Machine-learning estimates for possibly hypothetical materials (not simulated directly)

[ML-DFT (r2SCAN)] amorphous La45Sn32Mo23 oxide (remark: a learned potential made the glass): ε(0) = 18.6
[ML-DFT (r2SCAN)] Lu₀.₄₃Hf₀.₃₈Si₀.₁₉Ox glass (remark: a learned potential made the glass): ε(0) = 14.0
[ML-DFT (r2SCAN)] Si₀.₇₅W₀.₂Ti₀.₀₅Ox glass (remark: a learned potential made the glass): ε(0) = 5.04
[ML-DFT (r2SCAN)] As₀.₇Ge₀.₂₆Si₀.₀₄ glass (remark: a learned potential made the glass): ε(0) = 16.8
[ML-DFT (r2SCAN)] titanium hafnium oxide glass (Hf/(Ti+Hf) = 0.24) (remark: a learned potential made the glass): ε(0) = 27.7
[ML-DFT (r2SCAN)] Si₀.₃₆Zr₀.₃₁La₀.₂₆Sr₀.₀₇Ox glass (remark: a learned potential made the glass): ε(0) = 15.1
[ML-DFT (r2SCAN)] Ge₀.₅₇N₀.₂₇Ni₀.₁₆ glass (mass density 2.381 g cm⁻³) (remark: a learned potential made the glass): ε(0) = 19.4
[ML-DFT (r2SCAN)] Si₀.₆₄S₀.₂₈Ge₀.₀₈ glass (remark: a learned potential made the glass): ε(0) = 11.4
[ML-DFT (r2SCAN)] La₀.₃₈Al₀.₂₆Ti₀.₂₃Y₀.₁₃Ox glass (remark: a learned potential made the glass): ε(0) = 19.5
[ML-DFT (r2SCAN)] amorphous Si57Y21N16Co6 oxide (remark: a learned potential made the glass): ε(0) = 7.48
[ML-DFT (r2SCAN)] Si₀.₅₇Ga₀.₂₇Te₀.₁₆ glass (remark: a learned potential made the glass): ε(0) = 16.8
[ML-DFT (r2SCAN)] amorphous Zn64Ge21La15 oxide (remark: a learned potential made the glass): ε(0) = 14.0
[ML-DFT (r2SCAN)] Ta₀.₅₇La₀.₃₁Ba₀.₁₂Ox glass (remark: a learned potential made the glass): ε(0) = 18.5
[ML-DFT (r2SCAN)] amorphous Al66N26Si8 oxide (remark: a learned potential made the glass): ε(0) = 8.2
[ML-DFT (r2SCAN)] La₀.₄₄Hf₀.₄₃Al₀.₁₃Ox glass (remark: a learned potential made the glass): ε(0) = 20.6
[ML-DFT (r2SCAN)] amorphous In44Ge31Zn25 oxide (remark: a learned potential made the glass): ε(0) = 13.0
[ML-DFT (r2SCAN)] SiH glass (atomic ratio Si:H = 76:24, mass density 1.818 g cm⁻³) (remark: a learned potential made the glass): ε(0) = 10.7
[ML-DFT (r2SCAN)] Se₀.₈₃S₀.₀₉As₀.₀₈ glass (remark: a learned potential made the glass): ε(0) = 8.2
[ML-DFT (r2SCAN)] amorphous Si50Pt39Ti11 oxide (remark: a learned potential made the glass): ε(0) = 7.42
[ML-DFT (r2SCAN)] Si₀.₆₉O₀.₃₁ glass (mass density 2.329 g cm⁻³) (remark: a learned potential made the glass): ε(0) = 12.2
[ML-DFT (r2SCAN)] In₀.₅₁Al₀.₂₉Mg₀.₁₂Ga₀.₀₈Ox glass (remark: a learned potential made the glass): ε(0) = 12.9
[ML-DFT (r2SCAN)] Te₀.₆₉Si₀.₂₂Sb₀.₀₉ glass (remark: a learned potential made the glass): ε(0) = 16.3
[ML-DFT (r2SCAN)] Al₀.₄₈Hf₀.₃₃Nb₀.₁₉Ox glass (remark: a learned potential made the glass): ε(0) = 14.9
[ML-DFT (r2SCAN)] amorphous Si47Mg29Al14Ti10 oxide (remark: a learned potential made the glass): ε(0) = 7.28
[ML-DFT (r2SCAN)] amorphous Al80Sr15Zr5 oxide (remark: a learned potential made the glass): ε(0) = 9.6
[ML-DFT (r2SCAN)] Si₀.₄₇Hf₀.₄₇Al₀.₀₆Ox glass (remark: a learned potential made the glass): ε(0) = 9.1
[ML-DFT (r2SCAN)] amorphous Sn57Al25Na18 oxide (remark: a learned potential made the glass): ε(0) = 12.1
[ML-DFT (r2SCAN)] SiGeSnTiOx glass (Si:Ge:Sn:Ti = 65:20:7:8) (remark: a learned potential made the glass): ε(0) = 4.95
[ML-DFT (r2SCAN)] Se₀.₃₆Ge₀.₂₈Te₀.₂₈Sb₀.₀₈ glass (remark: a learned potential made the glass): ε(0) = 17.8
[ML-DFT (r2SCAN)] Si₀.₈₄Ga₀.₁₆Ox glass (remark: a learned potential made the glass): ε(0) = 4.39
[ML-DFT (r2SCAN)] Si₀.₄₉B₀.₃₄Li₀.₁₂Al₀.₀₅Ox glass (remark: a learned potential made the glass): ε(0) = 4.31
[ML-DFT (r2SCAN)] Hf₀.₆₇Al₀.₁₉Ti₀.₁₄Ox glass (remark: a learned potential made the glass): ε(0) = 18.3